These calculated values have been blurred a little, so none is exact

We ran approximate HSE06 hybrid DFT on the P–vacancy complex (PC–VC) in 4H-silicon carbide (P6_3mc) and found that its complex binding energy for P_C⁺ + V_C⁰ ⇌ (P_C–V_C)⁺ (energy released on pairing) is 0.97 eV.

When V_Ga-mediated Ti_Ga diffusion in gallium(III) phosphide (GaP) (q = -2) is calculated with approximate HSE06 hybrid DFT, the E_m (3D) is 2.45 eV.

We ran approximate HSE06 hybrid DFT on the Li–O complex (LiGa–ON) in gallium(III) nitride (GaN) and found that its E_CBM - E(+/0) is 2.97 eV.

When the Ga–W complex (GaHf–WHf) in HZO (HfZrO4) (Pc) (ordered alloy structure) is calculated with approximate HSE06 hybrid DFT (remark: some electrons of Ga_Hf–W_Hf(-7) may be the host's own; Ga_Hf–W_Hf(-7) may not be converged; the host may rearrange around Ga_Hf–W_Hf(-7); some electrons of Ga_Hf(-3) may be the host's own; the host may rearrange around Ga_Hf(-3); some electrons of W_Hf(-4) may be the host's own; a level of Ga_Hf–W_Hf may be missing), the complex binding energy for Ga_Hf³⁻ + W_Hf⁴⁻ ⇌ (Ga_Hf–W_Hf)⁷⁻ (energy released on pairing) is -0.64 eV.

We ran approximate HSE06 hybrid DFT on the N–vacancy complex (NO–VAl) in theta-aluminium oxide (remark: N_O–v_Al(-4) may not be converged; N_O–v_Al can rearrange into a lower defect; v_Al(-3) may not be converged) and found that its complex binding energy for N_O⁻ + V_Al³⁻ ⇌ (N_O–V_Al)⁴⁻ (energy released on pairing) is -1.21 eV.

When interstitial P diffusion in wurtzite beryllia (q = -1) is calculated with approximate HSE06 hybrid DFT, the E_m (3D) is 1.24 eV.

When a Ti-site vacancy (VTi) in anatase titania is calculated with approximate HSE06 hybrid DFT (remark: the host may rearrange around v_Ti(0)), the E(0/4-) - E_VBM is 2.04 eV.

When the O–Si complex (ON–SiN) in β-silicon nitride (P6_3/m) is calculated with approximate HSE06 hybrid DFT, the E(-/2-) - E_VBM is 4.32 eV.

When vanadium migration by the interstitial mechanism in GeO2 (P42/mnm) (rutile, charge +2, unpaired electrons: 3) is calculated with approximate HSE06 hybrid DFT, the migration barrier E_m in the [0 0 1] direction is 1.26 eV.

We ran approximate HSE06 hybrid DFT on the Sb–Zn complex (SbSn–ZnSn) in rutile stannic oxide (P4_2/mnm) and found that its complex binding energy for Sb_Sn⁺ + Zn_Sn⁰ ⇌ (Sb_Sn–Zn_Sn)⁺ (energy released on pairing) is 0.22 eV.

When the C–Ca complex (CO–CaGa) in beta-gallia (C2/m) is calculated with approximate HSE06 hybrid DFT (remark: the host may rearrange around C_O–Ca_Ga(+1); the host may rearrange around C_O(+2)), the complex binding energy for C_O²⁺ + Ca_Ga⁻ ⇌ (C_O–Ca_Ga)⁺ (energy released on pairing) is 1.49 eV.

When the Zr–H complex (Zr_Y–H_i) in C-type yttrium(III) oxide is calculated with approximate HSE06 hybrid DFT, the complex binding energy for Fermi level at the host's own trapped hole's level (energy released on pairing) is -0.31 eV.

When the C–vacancy complex (CSi–VSi) in zinc-blende SiGe (F-43m) (ordered alloy structure) is calculated with approximate HSE06 hybrid DFT (remark: C_Si–v_Si(-2) can rearrange into a lower defect; C_Si–v_Si can rearrange into a lower defect), the E(-/2-) - E_VBM is 0.62 eV.

When the F–F complex (FO–FO) in zircon (ZrSiO4) is calculated with approximate HSE06 hybrid DFT (remark: F_O–F_O(0) has rearranged away from the named sites; the host may rearrange around F_O–F_O(0); the host may rearrange around F_O–F_O(-1)), the E(0/-) - E_VBM is 6.2 eV.

When V_Co-mediated Re_Co diffusion in hcp cobalt is calculated with approximate r2SCAN meta-GGA, the E_m (3D) is 0.45 eV.

We ran approximate HSE06 hybrid DFT on the Au–C complex (AuSi–CSi) in silicon (Si) and found that its complex binding energy for E_F at the CBM (energy released on pairing) is 0.51 eV.

When the Sb–F complex (Sb_Ge–F_i) in germanium (Ge) is calculated with approximate HSE06 hybrid DFT, the complex binding energy for Sb_Ge⁺ + F_i⁻ ⇌ (Sb_Ge–F_i)⁰ (energy released on pairing) is 0.36 eV.

When the C–H complex (C_O–H_i) in quartz (silicon dioxide) (P3_221) is calculated with approximate HSE06 hybrid DFT, the complex binding energy for E_F at midgap (energy released on pairing) is 3.83 eV.

We ran approximate HSE06 hybrid DFT on the B–Si complex (BAl–SiAl) in aluminum nitride (AlN) and found that its complex binding energy for neutral defects (energy released on pairing) is 0.79 eV.

We ran approximate HSE06 hybrid DFT on the F–Y complex (FO–YHf) in hafnium dioxide (HfO2) (Pca2_1) (remark: the host may rearrange around Y_Hf(+1)) and found that its complex binding energy for Fermi level at the host's own trapped hole's level (energy released on pairing) is 0.14 eV.

We ran approximate HSE06 hybrid DFT on the F–F complex (FO–FO) in disilicon dinitride oxide (Si2N2O) (Cmc2_1) (remark: the host may rearrange around F_O(0)) and found that its complex binding energy for neutral defects (energy released on pairing) is 1.67 eV.

When the F–La complex (FO–LaHf) in hafnium orthosilicate (HfSiO4) (I4_1/amd) is calculated with approximate HSE06 hybrid DFT, the complex binding energy for F_O⁺ + La_Hf⁻ ⇌ (F_O–La_Hf)⁰ (energy released on pairing) is 0.1 eV.

When V_O-mediated Cl_O diffusion in monoclinic zirconium oxide (q = +3) is calculated with approximate r2SCAN meta-GGA, the migration energy barrier E_m parallel to the (1 0 0) plane is 2.11 eV.

When C on O's site next to N on O's site in bixbyite In2O3 (Ia-3) is calculated with approximate HSE06 hybrid DFT (remark: C_O–N_O(+5) may not be converged; the host may rearrange around C_O(+4)), the complex binding energy for C_O⁴⁺ + N_O⁺ ⇌ (C_O–N_O)⁵⁺ (energy released on pairing) is 3.18 eV.

When the Ga–H complex (Ga_As–H_i) in gallium(III) arsenide (GaAs) is calculated with approximate HSE06 hybrid DFT, the complex binding energy for Ga_As⁻ + H_i⁺ ⇌ (Ga_As–H_i)⁰ (energy released on pairing) is 1.09 eV.

We ran approximate r2SCAN meta-GGA on V_Ta-mediated Ni_Ta diffusion in WC-type tantalum mononitride and found that its migration energy barrier E_m parallel to the (0 0 1) plane is 3.18 eV.

We ran approximate HSE06 hybrid DFT on V_Se-mediated N_Se diffusion in bulk 2H-tungsten diselenide (q = -1) and found that its migration energy barrier E_m parallel to the (0 0 1) plane is 3.27 eV.

When the Ga–Na complex (GaCd–NaCd) in cadmium telluride (CdTe) is calculated with approximate HSE06 hybrid DFT, the complex binding energy for Ga_Cd⁺ + Na_Cd⁻ ⇌ (Ga_Cd–Na_Cd)⁰ (energy released on pairing) is 0.73 eV.

When Sn migration by the interstitial mechanism in Cu2O (Pn-3m) (cuprite, charge +2) is calculated with approximate r2SCAN meta-GGA, the E_m (3D) is 0.82 eV.

When the Mg–N complex (MgB–NB) in h-boron nitride is calculated with approximate HSE06 hybrid DFT, the complex binding energy for Mg_B⁰ + N_B⁺ ⇌ (Mg_B–N_B)⁺ (energy released on pairing) is 2.01 eV.

We ran approximate HSE06 hybrid DFT on the S–vacancy complex (SO–VO) in zinc(II) oxide (ZnO) and found that its E(2+/0) - E_VBM is 1.4 eV.

We ran approximate r2SCAN meta-GGA on V_Al-mediated La_Al diffusion in aluminum arsenide (AlAs) (q = -3) and found that its E_m (3D) is 2.45 eV.